Machine-learning estimates, not calculations

Formula & Theory & Remark & Interfacial work of separation [J/m²] \\
\hline
Nb$_5$Ge$_3$(211) [I4/mcm]/Ca$_2$PI(0001) [R$\bar{3}$m] & ML-predicted r2SCAN+rVV10 & this method failed a lab check: work of separation & 0.73 \\
IrO$_2$(101) [P4$_2$/mnm]/Mo$_2$C(010) [Pbcn] & ML-predicted r2SCAN+rVV10 & - & 4.2 \\
GaO$_2$H(100) [Pnma]/Te$_2$SO$_7$(010) [Pmn2$_1$] & ML-predicted r2SCAN+rVV10 & - & 0.27 \\
Pt(110) [Fm$\bar{3}$m]/SnWO$_4$(010) [Pnna] & ML-predicted r2SCAN+rVV10 & this method failed a lab check: work of separation & 1.38 \\